Machine-learning estimates, not calculations

At the ML-predicted HSE06 level, the P_O-Co_i complex in baddeleyite-type HfO2 shows a binding energy (positive if they attract) (between neutral defects) of 2.64 eV.

At the ML-estimated HSE06 level, the Si_C-Te_Si pair in 4H-SiC (remark: shallow levels aren't counted) shows a charge transition level (+2/+1) below the conduction band minimum of 0.99 eV.

At the surrogate HSE06 level, the Ga_Al-Na_Al complex in theta-Al2O3 shows an energy released by the reaction Ga_Al(0) + Na_Al(-2) → Ga_Al–Na_Al(-2) of -0.03 eV.